Estimated by a model fitted to DFT

crystal; symmetry; case; functional; remark; result
o-HfO2; Pca21; complex of substitutional Mg on the Hf sublattice and a P_O substitution; ML-predicted HSE06; shallow levels aren't counted; energy of the -1/-3 transition above the valence band top 3.24 eV
α-Al2O3; R-3c; substitutional B on the Al sublattice next to a F atom at an interstitial site; ML-estimated HSE06; shallow levels aren't counted; (+2/+1) level measured from the valence band maximum 0.36 eV
4H-SiC; P63mc; nearest-neighbour configuration of substitutional Pt on the Si site and As on the Si sublattice; ML-HSE06; shallow levels aren't counted; transition level above valence band (+1/0) 1.02 eV
monoclinic ZrO2; -; Zn at a site normally held by Zr with one Nb atom in place of a host Zr atom as its nearest neighbour; ML-HSE06; shallow levels aren't counted; transition level above valence band (-2/-3) 4.82 eV
elemental silicon-I; -; interstitial vanadium paired with Zn at a substitutional site; ML-predicted HSE06 hybrid DFT; shallow levels aren't counted; charge-state transition level (+1/0) referenced to the VBM 0.44 eV
α-quartz SiO2; -; C on Si's site next to interstitial Cr; surrogate HSE06; shallow levels aren't counted; -1/-2 level relative to the VBM 7.29 eV
zinc-blende SiGe; F-43m; As on Si's site next to Se on Si's site, an ordered alloy; ML-predicted HSE06; shallow levels aren't counted; thermodynamic charge transition level (+2/+1) from the valence band 0.41 eV